Values estimated by a neural network (not simulated directly):

ML-DFT (r2SCAN) predicts that In₂N₂Nb₃Ti (P6̄m2) has a Re εr at 633 nm wavelength of 6.3.
ML-r2SCAN+rVV10 predicts that As₅Pt₆Sb₅Ti₂ (Pmm2) has a Re εr at 633 nm wavelength of 8.7.
ML-DFT (r2SCAN) gives CuIrSn (F4̄3m) a Re εr at 633 nm wavelength of -8.2.
ML-DFT (r2SCAN) gives Ni₂Sb₂WY (I4̄2d) a Re εr at 633 nm wavelength of 15.0.
ML-DFT (r2SCAN) predicts that Ni₄ScZn₈ (I4/mmm) has a Re εr at 633 nm wavelength of -1.8.
ML-DFT (r2SCAN) predicts that CaCu₄Sr₅ (C2/m) has a Re εr at 633 nm wavelength of -8.5.
ML-DFT (r2SCAN) predicts that Ag₂Ni (I4/mmm) has a Re εr at 633 nm wavelength of -11.2.
ML-DFT (r2SCAN) predicts that BaLa₃ (Fm3̄m) has a Re εr at 633 nm wavelength of -12.6.